These calculated values have been blurred a little, so none is exact.

The approximate r2SCAN+rVV10 with HSE06 band edges band offset VBM(BaS3) − VBM(InN) for P6_3mc InN(0001)A with a P-42_1m BaS3(100) overlayer is -0.80 eV.
The short answer is that the approximate r2SCAN+rVV10 with HSE06 band edges band offset VBM(SrCuAs) − VBM(BiF3) for P63/mmc SrCuAs(0001) on Pnma BiF3(100) is 4.26 eV.
Approximate r2SCAN+rVV10 with HSE06 band edges band offset VBM(TeO2) − VBM(CaF2) for P41212 TeO2(110) on Fm-3m CaF2(111): about 3.1 eV.
In the approximate r2SCAN+rVV10 with HSE06 band edges description of P6_3/mmc MoSe2(0001) with a Pbcn MgNb2O6(100) overlayer, the band offset VBM(MgNb2O6) − VBM(MoSe2) is -0.7 eV.
Modelling R-3m KErTe2(0001) with an I4/mcm AgAuF4(112) overlayer (remark: 4f levels left out) with approximate r2SCAN+rVV10 with HSE06 band edges, one finds that the band offset VBM(AgAuF4) − VBM(KErTe2) is -2.7 eV.
Property: band offset VBM(KPrS2) − VBM(TaRuSb); system: F-43m TaRuSb(100) with a R-3m KPrS2(10-14) overlayer (remark: 4f levels left out); approximate r2SCAN+rVV10 with HSE06 band edges value: -1.66 eV.
